Estimates, from a fitted model

For each compound: ML-estimated thermal conductivity [W m⁻¹ K⁻¹]; ML-estimated formation enthalpy [eV/atom]; ML-estimated Young modulus [gigapascals]
AsPtZr is 4.98, -1.06, 152
Y0.99Nd0.01PO4 is 9.3, -3.42, 163
YbSmTe3 is 0.81, -1.55, 56
GeB6Sb2Te13 is 1.40, -0.01, 34.1
Cu3Mg4Sb is 60, -0.21, 88
ZnGeAsP is 9.7, -0.25, 114
K3Sb4O3 [I-43d, cubic] is 1.40, -1.14, 34.0
Sn6Pr2La3K3O21 is 2.53, -2.70, 183
PbLaNO2 [Pnma, orthorhombic] is 2.04, -1.92, 111
Y2Al2Ag2O7 is 3.17, -2.85, 138
Mg0.47Tm0.001Mo1.529O4 is 4.32, -2.19, 177
AlC2NdO9Sr2 is 1.45, -2.90, 119
KCa2F5 is 3.37, -3.92, 69
Mg2K3Br7 is 0.93, -1.97, 26.6
TmCrAs [F-43m, cubic] is 4.45, -0.88, 130
Ag2V3LiO9 is 1.18, -1.96, 60